Approximate values: calculated results with some random noise added.

As for the Si<sub>Ga</sub>-Si<sub>Ga</sub> complex in InGaZnO<sub>4</sub> (P2/m, ordered alloy structure), the lowest obtained energy ΔE<sub>min</sub> at 4.51 Å defect spacing and charge +2, measured from the closest-pair configuration with approximate r2SCAN meta-GGA comes out at about 0.58 eV.
Property: lowest obtained energy ΔE<sub>min</sub> at 3.84 Å defect spacing and charge -4, measured from the closest-pair configuration; system: the Mg<sub>Hf</sub>-C<sub>O</sub> complex in m-HfO<sub>2</sub>; approximate r2SCAN meta-GGA value: about -0.8 eV.
In approximate r2SCAN meta-GGA, the lowest obtained energy ΔE<sub>min</sub> at 4.23 Å defect spacing and charge -1, measured from the closest-pair configuration associated with the N<sub>O</sub>-Ga<sub>Al</sub> complex in θ-Al<sub>2</sub>O<sub>3</sub> (C2/m) is 0.34 eV.
The table lists the approximate r2SCAN meta-GGA lowest obtained energy ΔE<sub>min</sub> at 5.91 Å defect spacing and charge +2, measured from the closest-pair configuration for the S<sub>P</sub>-O<sub>P</sub> complex in ZB InP as about -0.1 eV.
